compound & symmetry & theory & predicted energy gap [eV] \\
\hline
La₂Mg₇Sc₆Fe & P4/mmm, tetragonal & ML-DFT (r2SCAN) & 0.00 \\